In place of calculations or measurements, all entries below give a machine-learned model's estimate of what the named method would yield. Some random noise has been added.

Modelling the H-on-O substitution as a nearest neighbour of one Ni atom in place of a host Ce atom in fluorite CeO2 (remark: all defects neutral) with estimated HSE06, one finds that the pair binding energy is 0.4 eV.
Modelling an interstitial Fe atom taken up by an empty O lattice site in bixbyite Sc2O3 with estimated HSE06, one finds that the pairing energy (isolated neutral defects minus neutral pair, positive if bound) is 1.5 eV.
If you need the pair binding energy for Au at a site normally held by Y and one Ba atom in place of a host Y atom side by side in Y2O3 (remark: all defects neutral), estimated HSE06 gives 0.6 eV.
The value we adopt for the estimated HSE06 pair stabilization energy (energy saved by combining two neutral defects into a neutral complex) of W at an interstitial site and the Se_O substitutional defect side by side in monoclinic HfO2 is about 0.3 eV.
